Co2FeAl(100) [Fm-3m]/ZrIr3(100) [Pm-3m], coincidence cell 2 by ML-r2SCAN+rVV10 (remark: this method failed a lab check) → interface separation energy 5.91 J m-2
S6SbTaTi [Pna21] by ML-DFT-r2SCAN → estimated band gap 0.67 eV
NOTi3(101) [Pnma] by ML-DFT-r2SCAN → work function φ 3.18 eV
bilayer CoI2 by ML-r2SCAN+rVV10 (remark: this method failed a lab check) → separation work 0.217 J m-2
Heusler Cu2InZr(110) by ML-DFT-PBEsol → surface energy γ 1.68 J m-2
CdZnS2 [P-4m2], Ag on Cd's site by an ML model of the study of a defect (r2SCAN, against HSE06's band edges) (remark: further charges may be stable) → defect formation energy at mid-gap under the most favorable growth conditions 0.39 eV
Ga4NiRhY2 [Amm2] by ML-DFT-r2SCAN → plasma frequency ω_p 4.14 eV
Au2GeP3 [P2/c], (010) surface by ML-DFT-r2SCAN → work function φ 5.06 eV
Pb3Sc gate on a-HfO2 by ML-DFT-r2SCAN (remark: a learned potential made the glass) → unrelaxed work of adhesion 1.50 J m-2
ClIn26MoP26 [R3m] by ML-r2SCAN+rVV10 → E_f -0.28 eV per atom
amorphous Si13Te68Se19 by ML-r2SCAN+rVV10 (remark: a learned potential made the glass) → Young's modulus of elasticity 16.9 GPa
Cs2TlAsF6 [Fm-3m] by ML-DFT-r2SCAN → static dielectric constant ε_0 17.2
PdSi(011) [Pnma]/Rh(111) [Fm-3m] by ML-r2SCAN+rVV10 (remark: this method failed a lab check) → interface separation energy 3.89 J m-2
AlLa gate on a-SiO2 by ML-DFT-r2SCAN (remark: a learned potential made the glass) → unrelaxed work of adhesion 2.12 J m-2
Fddd TiGe2(010) on Fm-3m PbSe(100), fit 2 by ML-r2SCAN+rVV10 (remark: this method failed a lab check) → interface separation energy 0.72 J m-2
Co7Ga [Fm-3m] by ML-PBEsol with spin–orbit coupling → ρ(300 K) 10.9 micro-ohm cm
Mn5Ni3Sb4 [P-43m] by ML-r2SCAN, quasi-harmonic to first order → average linear CTE at 300 K (r2SCAN) 13.1 ppm/K
germanium-arsenic-tellurium-selenium glass (20 at.% Ge, 44 at.% As, 16 at.% Te and 20 at.% Se) by ML-r2SCAN+rVV10 (remark: a learned potential made the glass) → energy of formation 0.03 eV per atom
IrSi on amorphous ZrO2 by ML-DFT-r2SCAN (remark: a learned potential made the glass) → unrelaxed work of adhesion 2.07 J m-2
Ce2O6Zr [P-3m1] by ML-r2SCAN+rVV10 → hole effective mass 1.71 m0
Lu2O6S7Th2Zn6(11-20) [P3m1] by ML-DFT-r2SCAN → surface energy γ 0.86 J m-2
O7PbTe3 [P21/m] by ML-r2SCANh → static dielectric constant ε_0 26.3
In0.25Ga0.75As0.25Sb0.75/In0.25Al0.75As0.1875Sb0.8125 interface, strained to InP (001) by ML-HSE06 with spin–orbit coupling (remark: this method failed a lab check) → valence band offset E_v(In0.25Ga0.75As0.25Sb0.75) − E_v(In0.25Al0.75As0.1875Sb0.8125) 0.27 eV
Zr3Ir deposited on 4H-SiC(0001) by ML-r2SCAN with HSE06 band edges (remark: this method failed a lab check) → electron injection barrier 0.92 eV